These calculated values have been blurred a little, so none is exact

compound	system	functional	remark	E_C − ε(+2/0) [eV]
α-quartz SiO2	V_O-V_Si complex	approximate HSE06	a lower state of v_O–v_Si(+2) may be missing; v_O–v_Si(+2) may not be converged	6.08